Estimates from a network trained on simulations for real and hypothetical materials:

ML-r2SCAN+U and HSE06 predicts that F5 Ni1 Sr1 (space group C2/c, no. 15) has an ε_s of 5.81. ML-r2SCAN+rVV10 and HSE06 predicts that Ce1 Na2 Te4 U1 (space group P2/m, no. 10) has an ε_s of 13.5.